# Machine-learning estimates for real and hypothetical materials (not calculations)

Q: What does ML-r²SCAN+rVV10 give for Ir2TaO5 [Immm]?
A: The V/N is 12.0 Å³/atom.

Task: estimate the ML-r2SCAN meta-GGA result for hexagonal PtTa<sub>4</sub>O<sub>3</sub> [P6<sub>3</sub>/mmc, no. 194].
Answer: V/N 13.1 Å³/atom

Task: estimate the ML-r2SCAN meta-GGA result for cubic Y<sub>2</sub>BaF<sub>12</sub> [P-43m, no. 215].
Answer: V/N 18.0 Å³/atom

Q: What does ML-r²SCAN+rVV10 give for Mg5P2Te2 [Pmmn]?
A: The V/N is 24.7 Å³/atom.